Estimates, from a fitted model

# ML-estimated total thermal conductivity [W/m·K]; ML-estimated highest optical phonon frequency [cm^-1]; ML-estimated mean atomic volume [Å³/atom]; ML-estimated Debye temperature [kelvin]
Br6ILiRh2 0.87 325 26.9 145
H2NiO6Se2 (P21/c, monoclinic) 2.14 1739 11.78 352
Cu1.77Zn0.23O 2.51 623 12.85 219
AgLiS4Sc2 1.79 383 18.99 320
LiLu0.99Er0.01F4 4.53 494 11.61 355
Sb5Ba4 0.84 165 38.6 178
Ag12Sb4Se13 (I-43m, cubic) 0.248 218 24.2 113
Ca2GaK4NdO7 1.52 639 17.15 381
CsS5Se6Y6Yb 1.52 324 27.4 238
Ca0.9Mg0.1CO3 2.43 1499 11.62 502
BaV0.4Cr0.6S3 0.68 437 22.7 256
GaSnTe3 0.74 241 31.8 165
As7Ba2Co12 2.01 305 14.91 332
AsCoTi 10.1 328 13.64 482
R-3m Y2SnSe4 1.36 207 27.3 222
VS1.7O0.256Te0.064 1.82 583 17.50 305